Surrogate-model predictions

| Crystal | Space group | System | Functional | Remark | Result |
|---|---|---|---|---|---|
| alpha-Al2O3 | R-3c | first-neighbour pair formed by the Si-on-O substitution and Zr on the Al sublattice | ML-predicted HSE06 | - | energy lowering upon pairing, Si_O(-1) + Zr_Al(+1) → Si_O–Zr_Al(0) 1.39 eV |
| wurtzite ZnO | P63mc | Al on Zn's site next to I on O's site | ML-predicted HSE06 | - | binding energy of the complex formed via Al_Zn(+1) + I_O(+1) → Al_Zn–I_O(+2) -0.71 eV |
| o-HfO2 | Pca21 | first-neighbour pair formed by one Li atom in an interstitial position and interstitial N | ML-estimated HSE06 | shallow levels aren't counted | +4/+3 thermodynamic level (from VBM) 1.2 eV |
| h-BN | - | complex of substitutional Mg on the B sublattice and Zn at a B site | estimated HSE06 | shallow levels aren't counted | +1/0 level relative to the VBM 0.84 eV |
| zinc-blende GaP | - | vanadium hopping between interstitial positions, 2+ charge state | ML-estimated DFT (r2SCAN) | - | migration barrier 1.51 eV |
| 4H-SiC | P63mc | complex of S at a C site and substitutional Zn on the Si sublattice | estimated HSE06 | - | E_B (neutral) 6.61 eV |
| bulk 2H-WS2 | - | first-neighbour pair formed by the Mg_W substitutional defect and Mg on the W sublattice | ML-HSE06 | shallow levels aren't counted | transition level below conduction band (-2/-3) 0.43 eV |
| zinc-blende GaAs | - | N at an interstitial site and Si on the As sublattice on neighbouring sites | ML-predicted HSE06 | - | binding energy of the -2 complex -0.12 eV |
| hexagonal La2O3 | - | interstitial Cl next to interstitial O | ML-estimated HSE06 | - | binding energy for Cl_i(+1) + O_i(0) → Cl_i–O_i(+1) 0.23 eV |
| β-Si3N4 | - | interstitial Cr next to interstitial Mn | ML-predicted HSE06 | shallow levels aren't counted | transition level above valence band (-1/-2) 5.66 eV |
| bixbyite In2O3 | - | nearest-neighbor pair of an In vacancy and In in place of one O atom | ML-predicted HSE06 | - | binding energy (positive if they attract) (In_O(+1) + v_In(0) → In_O–v_In(+1)) 6.51 eV |
| wurtzite AlN | P63mc | Sn_Al-V_N complex | surrogate HSE06 | shallow levels aren't counted | location of ε(0/-1) above the valence band edge 4.55 eV |
| diamond | - | C-site La with an adjacent C vacancy with charge 0 | estimated r2SCAN | - | migration barrier 9.97 eV |
| wurtzite GaN | P63mc | Re on Ga's site next to Si on Ga's site | ML-predicted HSE06 | shallow levels aren't counted | transition level below conduction band (+3/+2) 2.1 eV |
| α-quartz SiO2 | - | complex of calcium replacing a silicon atom and scandium in place of one silicon atom | estimated HSE06 | - | energy gain upon Ca_Si(0) + Sc_Si(-1) → Ca_Si–Sc_Si(-1) 1.36 eV |
| In0.5Ga0.5As, with In and Ga in alternate (001) planes (the real alloy is mostly random) | - | 1NN complex of one Mg atom in place of a host Ga atom with Mg substituting for Ga | ML-estimated HSE06 | shallow levels aren't counted | transition level above valence band (-1/-2) 0.21 eV |
| 2H-MoS2 | P63/mmc | Ba_Mo-H_i pair | surrogate HSE06 | shallow levels aren't counted | transition level above valence band (0/-1) 0.37 eV |
| ZrSiO4 | I41/amd | interstitial Se carrying total charge +2, zircon-type | ML-estimated r2SCAN | - | migration energy 1.03 eV |
| monoclinic Ga2O3 | - | Mo_Ga substitution paired with a N interstitial | ML-estimated HSE06 | - | reaction energy gain for Mo_Ga(+2) + N_i(+2) → Mo_Ga–N_i(+4) -1.24 eV |
| GeO2 | - | Al_int(+1), rutile | estimated HSE06 | - | migration barrier 1.81 eV |
| zircon-type HfSiO4 | - | Si vacancy beside an Y_Hf substitution | surrogate HSE06 | - | defect-pair binding energy for Y_Hf(-1) + v_Si(+2) → Y_Hf–v_Si(+1) 1.22 eV |
| Cu2O | Pn-3m | migration of interstitial Cr, cuprite, charge +3 | ML-predicted r2SCAN | - | long-range migration barrier 0.83 eV |
| rutile TiO2 | - | nearest-neighbor pair of lutetium replacing a titanium atom and aluminum replacing a titanium atom | ML-predicted HSE06 | - | binding energy (positive if they attract) (between neutral defects) 0.7 eV |
| zinc-blende InP | - | Cd_In substitutional defect directly beside one As atom in place of a host P atom | ML-estimated HSE06 | - | binding energy of the 0 complex 0.2 eV |